Learned estimates of DFT results for materials that may not exist (not calculations):

monoclinic IrMoO5 in Cc, #9 by ML-r²SCAN+rVV10 → estimated band gap 0.00 eV
Zr2SbNO in P1 by ML-r²SCANh → estimated band gap 0.20 eV
Y8Pt3Te4S in R-3m by ML-r²SCAN+rVV10 → estimated band gap 0.00 eV
tetragonal Ga2SeS2 in I41md, #109 by ML-r²SCAN+rVV10 → estimated band gap 2.75 eV